All results below come from a machine-learned surrogate that estimates what the named method would give; none is a calculation or measurement. Some random noise has been added.

With the surrogate hybrid DFT (HSE06) functional, the pair binding energy (neutral defects, positive if bound) for an antimony dopant on a silicon site adjacent to an arsenic dopant on an oxygen site (Sb_Si–As_O) in hafnium silicate (I41/amd, No. 141) works out to 4.72 eV.
The surrogate DFT (r2SCAN) functional places the best-site segregation energy for one C atom in place of a host Si atom at an interface site in the Zr6FeAl2/Si(100) stack (remark: an idealized interface) at about -0.7 eV.
Note that the surrogate hybrid DFT (HSE06) pair binding energy (neutral defects, isolated defects minus complex) for the Re_Si-Nᵢ associate in Si-I is 1.4 eV.
The surrogate hybrid DFT (HSE06) value of the binding energy (positive if they attract) (between neutral defects) for Ba_Si-Co_i in zinc-blende Si0.5Ge0.5 (No. 216, an ordered alloy) is 2.1 eV.
Here the segregation energy (dopant energy at the best interface site minus that inside the semiconductor) for the Zn-on-Si substitution at the interface of Si(100) with an overlayer of Cr3Si (A15) (remark: an idealized interface) is given by surrogate DFT (r2SCAN) as -2.62 eV.
Based on surrogate DFT (r2SCAN), the work of separation (relaxed separated slabs minus the joined interface, per unit area, with the impurity on its preferred side) for In(101) on rock salt-type TaN(110) with 0.45 ML of Mn where the two meet (remark: not checked against measurements) is estimated at 2.3 J m-2.
Entry for one N atom in an interstitial position trapped by a vacancy with three Ga on neighbouring lattice sites in diamond-cubic Ge (Fd-3m): surrogate hybrid DFT (HSE06) capture energy (drop in energy on adding one neutral interstitial to the neutral cluster) = 4.8 eV.
The surrogate hybrid DFT (HSE06) result for the binding energy (positive if they attract) (between neutral defects) of the tungsten-nitrogen pair (W_Si–N_i) in zinc blende Si0.5Ge0.5 (an ordered alloy) is 2.17 eV.
At the surrogate DFT (r2SCAN) level, the relaxed adhesion energy (work per area to split the interface, minimized over which surface keeps the impurity) for the TiN(001)/N-ended tungsten carbide-type TaN(10-12) interface after the addition of 2.3 atoms/nm² of O (remark: not checked against measurements) is about 1.0 J m-2.
Question: For Cr(110) on NbN(001) with 5.2e14 atoms/cm² of S between them (remark: this method has passed no lab check, and failed one on pairs that react), what is the interfacial work of separation (both surfaces relaxed, impurity retained by the one that binds it more strongly) in surrogate r2SCAN+rVV10? Answer: 0.95 J m-2.
The surrogate hybrid DFT (HSE06) data give the binding energy (positive if they attract) (between neutral defects) for the (Mn_i + Sb_Ga) complex in 3C-gallium phosphide as 0.7 eV.
In the surrogate DFT (r2SCAN) description of Re(0001) deposited over 1.1e15 atoms/cm² of N on Hf-ended SrHfO3(010) (remark: not checked against measurements), the relaxed work of separation is about 0.71 J m-2.
As for the Mg-on-Si substitution where IrSn2 meets SiGe(100) (remark: an idealized interface), the bulk-to-interface segregation energy with surrogate DFT (r2SCAN) comes out at -2.4 eV.
For the defect in diamond cubic elemental silicon (Fd-3m) made by adding a single Mn interstitial to a dopant-vacancy complex of composition Bi2V (remark: all defects neutral), the interstitial-to-cluster binding energy expected from surrogate hybrid DFT (HSE06) is 2.0 eV.
Modelling the Co_i defect at the interface that Ge(110) forms with TaC (rock salt) (remark: an idealized interface) with surrogate DFT (r2SCAN), one finds that the segregation energy per dopant atom is -2.58 eV.
Entry for vanadium replacing Ti paired with H replacing O in anatase TiO₂: surrogate hybrid DFT (HSE06) binding energy (positive if they attract) (between neutral defects) = 1.8 eV.
Surrogate hybrid DFT (HSE06) | the (Li_i + Ag_i) complex in diamond cubic Si (Fd-3m) | binding energy (positive if they attract) (between neutral defects) | about 0.7 eV
